Machine-learning estimates for real and hypothetical materials (not first-principles results):

According to ML-DFT-r2SCAN, a (10-13)-oriented surface of hexagonal Zr2VSn in P63/mmc has a work function Φ of 3.79 eV.

At the ML-r²SCAN with HSE06 band edges level, a P-site vacancy in orthorhombic MgSiAsP in I212121 (remark: further charges may be stable) shows a (1+/0) thermodynamic transition level above the valence band edge of 0.94 eV.

At the ML-r²SCAN and r²SCAN+rVV10 level, hexagonal GeS2 in P63mc shows a static ε_r of 16.2.

According to ML-r²SCAN with HSE06 band edges, Mo3Ge in contact with InGaAs2(001) (remark: this method failed a lab check) has a Schottky barrier to the conduction band of -0.04 eV.

According to ML-DFT-HSE06, a C antisite on the H site in monoclinic C12H13NO5 in P21 (remark: further charges may be stable) has a (1+/0) thermodynamic transition level above the valence band edge of 1.63 eV.

At the ML-r²SCAN+rVV10 with HSE06 band edges level, a Cu3Au(111) contact to 1L GeS (remark: this method failed a lab check) shows a Schottky barrier to the conduction band of 1.06 eV.

According to ML-DFT-r2SCAN, monoclinic Nb4Ni3B4Ir3 in C2/m has a B_0 of 280 GPa.

According to ML-r²SCAN+rVV10, tetragonal SrCa3Mg2P3N in I4/m has an enthalpy of formation of -1.22 eV per atom.

At the ML model of a dielectric-dependent hybrid + SOC level, the YScxIn1−xO3 (x = 0.25)/LaAlxSc1−xO3 (x = 0.5) heterojunction, strained to LaAlO3 (001) (remark: this method failed a lab check) shows a valence band lineup (YSc0.25In0.75O3 measured from LaAl0.5Sc0.5O3) of 0.22 eV.

At the ML-DFT-r2SCAN level, monoclinic Y2PtGeSi in C2/m shows a B_0 of 108 GPa.

According to ML-r²SCAN+rVV10, rhombohedral In4AuI5 in R3m has an enthalpy of formation of -0.40 eV per atom.

According to ML-DFT-r2SCAN, a stack with a mixed oxide of niobium (75%) and titanium (25%) between amorphous SiO2 and amorphous HfO2 (remark: a learned potential made the glass; this method failed a lab check; the HfO2 is largely crystalline) has a ΔV_th of -0.199 V.

According to ML-r²SCAN+rVV10, Ta0.4Zn0.34Mg0.18Hf0.08O1.39N0.19 glass (remark: a learned potential made the glass) has a Young's modulus (Y) of 111 GPa.

According to ML-DFT-r2SCAN, cubic AlBO3 in Pm-3m has a B_0 of 266 GPa.

At the ML-DFT-r2SCAN level, NiSi on CdS(000-1) shows an energy per unit interface area of 1.36 J/m2.

According to an ML model of a dielectric-dependent hybrid + SOC, the K0.5Ag0.5Ta0.5Nb0.5O3/SrTiO3 heterojunction, strained to SrTiO3 (001) (remark: this method failed a lab check) has a conduction band lineup (SrTiO3 measured from K0.5Ag0.5Ta0.5Nb0.5O3) of 0.33 eV.

At the ML-DFT-r2SCAN level, monoclinic Y2Hf7Mg7Te8O44 in Cm shows a B_0 of 133 GPa.

At the ML-DFT-r2SCAN level, Hf0.9Ti0.07Si0.03O2 glass (remark: a learned potential made the glass) shows an ε(0) of 19.1.

At the ML-DFT-r2SCAN level, a (0 1 1)-oriented surface of orthorhombic FeMnB in Fmmm shows a work function Φ of 3.98 eV.

According to ML-r²SCAN+rVV10, Li3NbO4(001) [C2/c] covered by GeTe(11-20) [R3m] (remark: this method failed a lab check) has an interfacial work of separation of 0.42 J/m2.

According to ML-DFT-HSE06, amorphous Ga61Sr32Ta7 oxynitride with 35% N (remark: a learned potential made the glass) has a predicted band gap including tail states of 3.27 eV.

At the ML-DFT-r2SCAN level, monoclinic Sr3Ag5Au10 in P21/m shows a plasma energy ħω_p of 4.21 eV.

According to ML-r²SCAN+U+rVV10, monoclinic Cs3Au2Br8 in C2/m has an enthalpy of formation of -1.04 eV per atom.

At the ML-DFT-r2SCAN level, La2O2(O2) in C2/m (at 300 K) shows a phonon thermal conductivity of the isotopically pure crystal of 8.5 W/(m K).